{"formula": "Mg(GaH4)2", "sg": "Fddd", "case": "(001) face, from the bulk band edges", "xc": "ML-HSE06", "ionization potential [eV]": 7.74}
{"formula": "Na(H3VO4)(HSO4)", "sg": "P2_1", "case": "(101) face, from the bulk band edges", "xc": "ML-HSE06", "ionization potential [eV]": 8.75}